Estimated by a model fitted to DFT

estimated r2SCAN+rVV10 predicts that the Ta4N5(100)/copper indium telluride (001) interface (remark: this method failed a lab check: work of separation) has a work of separation of 1.66 J/m2.

estimated r2SCAN+rVV10 gives R-3m KHoS2(0001) on R-3m RbDyS2(0001) a work of separation of 1.27 J/m2.

estimated r2SCAN+rVV10 gives the nickel(111)/Ti-terminated pentatitanium trisilicide (0001) interface (remark: this method has passed no lab check, and failed one on pairs that react) a work of separation of 3.79 J/m2.

estimated r2SCAN+rVV10 predicts that the lanthanum copper oxyselenide (102)/gallium arsenide (100) interface has a work of separation of 0.92 J/m2.

estimated r2SCAN+rVV10 gives the K2PtS2(001)/aluminum titanate (011) interface a work of separation of 0.6 J/m2.

estimated r2SCAN+rVV10 gives the palladium silicide (11-21)/pentatungsten trisilicide (110) interface a work of separation of 3.65 J/m2.

estimated r2SCAN+rVV10 predicts that the beryllium(0001)/magnesium titanate (0001) interface (remark: this method failed a lab check: a work of adhesion's change between two substrates) has a work of separation of 0.59 J/m2.

estimated r2SCAN+rVV10 gives the lithium antimonide (111)/neodymium oxide (0001) interface a work of separation of 0.83 J/m2.

estimated r2SCAN+rVV10 predicts that P63/mmc Mo2GaC(0001) on I4/mmm TiAl3(001) has a work of separation of 5.01 J/m2.

estimated r2SCAN+rVV10 predicts that Pm-3m ScRh3(110) on Pnma SrH2(100) (remark: this method failed a lab check: work of separation) has a work of separation of 2.15 J/m2.

estimated r2SCAN+rVV10 predicts that the Sr2Nb5O9(001)/Ti4O5(001) interface has a work of separation of 1.54 J/m2.

estimated r2SCAN+rVV10 predicts that the chromium(110)/corundum-type gallium oxide (11−20) interface (remark: this method failed a lab check: a work of adhesion's change between two substrates) has a work of separation of 2.76 J/m2.

estimated r2SCAN+rVV10 gives the AlB2-type yttrium disilicide (11-20)/Ca3SnO(110) interface (remark: this method failed a lab check: work of separation) a work of separation of 1.02 J/m2.

estimated r2SCAN+rVV10 gives the titanium diselenide (0001)/Ti3O(10-10) interface a work of separation of 2.17 J/m2.

estimated r2SCAN+rVV10 gives the CuAl(11-2)/indium arsenide (110) interface (remark: this method failed a lab check: work of separation) a work of separation of 1.43 J/m2.

estimated r2SCAN+rVV10 predicts that the Sr2Nb5O9(001)/titanium trisulfide (001) interface (remark: this method failed a lab check: work of separation) has a work of separation of 1.15 J/m2.

estimated r2SCAN+rVV10 predicts that the bismuth oxyfluoride (001)/barium selenide (100) interface has a work of separation of 0.45 J/m2.

estimated r2SCAN+rVV10 predicts that Pm-3m LaSn3(110) on I4/mmm In(001) has a work of separation of 1.23 J/m2.

estimated r2SCAN+rVV10 gives the yttrium antimonide (100)/LaGa2(0001) interface a work of separation of 1.41 J/m2.

estimated r2SCAN+rVV10 gives the palladium monogermanide (011)/Ir3Si4(100) interface a work of separation of 3.01 J/m2.

estimated r2SCAN+rVV10 predicts that the nickel subsulfide (10-11)/sodium(110) interface has a work of separation of 1.27 J/m2.

estimated r2SCAN+rVV10 gives Ru(0001) on NiSi2(111) (fluorite structure) (remark: this method has passed no lab check, and failed one on pairs that react) a work of separation of 4.4 J/m2.

estimated r2SCAN+rVV10 gives the thorium(100)/Yb3Si5(10-11) interface a work of separation of 2.46 J/m2.

estimated r2SCAN+rVV10 gives the NbIr3(111)/ZnPtF6(01-12) interface (remark: this method failed a lab check: work of separation) a work of separation of 1.39 J/m2.

estimated r2SCAN+rVV10 predicts that Pm-3m TbHg(100) on Fd-3m MgAl2O4(100) (remark: this method failed a lab check: work of separation) has a work of separation of 2.83 J/m2.

estimated r2SCAN+rVV10 predicts that the BaMoO3(100)/RbHoO2(0001) interface (remark: this method failed a lab check: work of separation) has a work of separation of 0.51 J/m2.

estimated r2SCAN+rVV10 predicts that the Sr2Ru3O10(10-1)/gallium phosphide (100) interface (remark: this method failed a lab check: work of separation) has a work of separation of 2.29 J/m2.

estimated r2SCAN+rVV10 gives F-43m NbFeSb(100) on I4/m Ba2CaWO6(110) a work of separation of 1.87 J/m2.

estimated r2SCAN+rVV10 predicts that P63/mmc Ti2GaN(10-11) on Pa-3 MgSe2(100) (remark: this method failed a lab check: work of separation) has a work of separation of 2.24 J/m2.

estimated r2SCAN+rVV10 predicts that the BaAgSb(11-20)/RbLaS2(10-14) interface has a work of separation of 0.57 J/m2.

estimated r2SCAN+rVV10 gives the rhenium(10-10)/bismuth metasilicate (110) interface (remark: this method failed a lab check: work of separation) a work of separation of 1.97 J/m2.

estimated r2SCAN+rVV10 predicts that P63/mmc Ti2AlC(0001) on P63/mcm Zr5Si3(0001) has a work of separation of 4.07 J/m2.